A fitted model's guesses for known or invented materials:

1. Lu3Tc on a HfO2 substrate: ML-r2SCAN (remark: a learned potential made the glass) unrelaxed work of separation 3.70 J/m²